These calculated values have been blurred a little, so none is exact.

The approximate r²SCAN result for the shift of the band offsets (Al0.25Ga0.75As less GaAs) of Al0.25Ga0.75As on (001) GaAs with Bi substitution for As at the interface (0.78×10¹⁴ per cm²) is about 0.02 eV.
The approximate r²SCAN prediction for the shift of the band offsets (Al0.25Ga0.75N less GaN) of the chlorine interstitial at the interface between Al0.25Ga0.75N and the GaN(0001) substrate (2.85×10¹⁴ per cm²) (remark: a nearly equal site gives another shift) is about 1.11 eV.
The entry for the hydrogen interstitial at the interface between AlAs and the GaAs(001) substrate (1.56×10¹⁴ per cm²) (remark: a nearly equal site gives another shift) records the approximate r²SCAN shift of the band offsets (AlAs less GaAs) as about -0.10 eV.
Using approximate r²SCAN, we find that the shift of the band offsets (In0.5Al0.5As less InP) for B in place of Al or In at the interface of In0.5Al0.5As on InP(001) (1.43×10¹⁴ per cm²) is -0.01 eV.
The approximate r²SCAN number for the shift of the band offsets (In0.25Ga0.75As less GaAs) of interfacial Al occupying Ga or In lattice sites in the In0.25Ga0.75As/GaAs(001) heterostructure (0.78×10¹⁴ per cm²) is 0.02 eV.
Within the approximate r²SCAN approximation, the shift of the band offsets (Ge less Si) for Sn in place of Ge or Si at the interface of Ge on Si(110) (1.59×10¹⁴ per cm²) takes the value 0.00 eV.
For the shift of the band offsets (In0.25Ga0.75N less GaN) for Zn in place of Ga or In at the interface of In0.25Ga0.75N on GaN(0001) (2.85×10¹⁴ per cm²), the approximate HSE value is 0.2 eV.
Approximate r²SCAN | interfacial In occupying Al or Ga lattice sites in the AlAs/GaAs(001) heterostructure (1.56×10¹⁴ per cm²) | shift of the band offsets (AlAs less GaAs) | about -0.01 eV
In the case of interstitial O at the Si/Si0.75Ge0.25(001) interface (1.66×10¹⁴ per cm²) (remark: the alloy is an ordered stand-in; a nearly equal site gives another shift), the shift of the band offsets (Si less Si0.75Ge0.25) from approximate r²SCAN is -0.06 eV.
The shift of the band offsets (Si0.75Ge0.25 less Si) that approximate r²SCAN assigns to Sn replacing Ge or Si at the interface between Si0.75Ge0.25 and the Si(110) substrate (0.6×10¹⁴ per cm²) (remark: the alloy is an ordered stand-in) is 0.01 eV.
For interfacial Al occupying Ga or In lattice sites in the In0.5Ga0.5As/InP(001) heterostructure (1.43×10¹⁴ per cm²), the shift of the band offsets (In0.5Ga0.5As less InP) at the approximate r²SCAN level of theory is about 0.0 eV.
